Estimated by a model fitted to DFT

## anatase TiO2, Ca on the Ti sublattice next to a single Cl interstitial
ML-estimated HSE06 results
neutral-state association energy: 1.98 eV

## HfO2 [Pca21], complex of a Zr_Hf substitution and a Cr atom at an interstitial site
ML-predicted HSE06 results
equilibrium binding energy at the host's own trapped hole's level: 0.1 eV

## bulk hexagonal BN, Mo on B's site next to Si on B's site
ML-HSE06 results
binding energy of the pair in charge state -2: 0.72 eV

## diamond cubic Si, F_Si-F_i complex
ML-estimated HSE06 results
equilibrium binding energy at the conduction band's bottom: 2.23 eV

## GaP [F-43m], interstitial Mn atoms carrying total charge +1, zinc-blende
ML-predicted r2SCAN results
diffusion barrier: 0.54 eV

## β-Ga2O3 [C2/m], N on O's site next to Te on O's site
ML-estimated HSE06 results
binding energy (positive if they attract) (Fermi level at the host's own trapped hole's level): -2.01 eV

## SiGe, ordered as zinc blende (the real alloy is random), complex of tin replacing a germanium atom and a vacancy on the germanium site
surrogate HSE06 results
binding energy for Sn_Ge(0) + v_Ge(-1) → Sn_Ge–v_Ge(-1): 0.44 eV

## 4H-SiC, Cr at an interstitial site and an interstitial Li atom on neighbouring sites
surrogate HSE06 results
binding energy (positive if they attract) (Fermi level at the conduction band's bottom): 1.25 eV

## corundum (Al2O3), nearest-neighbor pair of substitutional niobium on the aluminum sublattice and beryllium at an aluminum site
estimated HSE06 results
binding energy (positive if they attract) (between neutral defects): 4.63 eV

## In0.5Ga0.5As, with In and Ga in alternate (001) planes (the real alloy is mostly random), Pd_int [+1]
ML-predicted r2SCAN results
activation energy for migration: 0.29 eV

## rhombohedral LaAlO3 [R-3c], 1NN complex of Cl at a site normally held by O with one Ca atom in place of a host La atom
ML-estimated HSE06 results
remark: shallow levels aren't counted
transition level above valence band (+1/0): 0.25 eV

## zinc-blende BAs, first-neighbour pair formed by one La atom in place of a host B atom and a single Si atom replacing As
estimated HSE06 results
remark: shallow levels aren't counted
location of ε(+1/0) above the valence band edge: 0.03 eV

## α-quartz SiO2, Hf at a Si site next to O on the Si site
estimated HSE06 results
remark: shallow levels aren't counted
ε(0/-1) referenced to the valence band edge: 4.65 eV

## Ge [Fd-3m], Ni_i [+2], diamond-cubic
surrogate r2SCAN results
rate-limiting migration barrier: 0.43 eV

## InGaZnO4 [P2/m], 1NN complex of K on the Ga sublattice with Li on the Zn sublattice, an ordered alloy
ML-predicted HSE06 results
reaction energy gain for K_Ga(0) + Li_Zn(-1) → K_Ga–Li_Zn(-1): 0.54 eV

## C [Fd-3m], In at a site normally held by C directly beside substitutional O on the C site
ML-estimated HSE06 results
energy gain upon In_C(-1) + O_C(0) → In_C–O_C(-1): 4.27 eV

## β-Si3N4, extra, interstitial Be atom next to a Si atom at an interstitial site
estimated HSE06 results
remark: shallow levels aren't counted
transition level above valence band (+1/0): 2.83 eV

## monoclinic ZrO2 [P21/c], W on Zr's site next to interstitial H
ML-estimated HSE06 results
binding energy of the neutral pair: 1.61 eV

## sphalerite (ZnS), nearest-neighbor pair of a H_i interstitial and Y on the Zn site
surrogate HSE06 results
binding energy (positive if they attract) (Fermi level at the valence band's top): -0.18 eV

## bixbyite In2O3 [Ia-3], single Cl atom replacing O next to the As-on-O substitution
estimated HSE06 results
complex binding energy for total charge +2: 0.02 eV

## rutile SnO2, Al on the Sn site next to a Ni atom at an interstitial site
ML-HSE06 results
binding energy of the complex formed via Al_Sn(-1) + Ni_i(+1) → Al_Sn–Ni_i(0): 0.97 eV

## HfSiO4 [I41/amd], 1NN complex of the Ti_Hf substitutional defect with the Nb_Si substitutional defect
ML-HSE06 results
binding energy for Nb_Si(+1) + Ti_Hf(0) → Nb_Si–Ti_Hf(+1): 0.28 eV

## wurtzite GaN [P63mc], nearest-neighbor pair of P at a Ga site and a Ge atom occupying a Ga site
estimated HSE06 results
complex binding energy for total charge +1: 0.27 eV

## zinc-blende InP, F_P-Cu_i pair
surrogate HSE06 results
remark: shallow levels aren't counted
CBM-referenced depth of ε(+3/+1): 0.89 eV